* Ba3Zn3Ga9N3O16 (Pmc2_1), (102) face: ML-r2SCAN+rVV10 VBM depth below vacuum 4.70 eV
* ordered Au3Sr0.5Ca0.5 (Amm2): ML-DFT (r2SCAN) plasma frequency 5.06 eV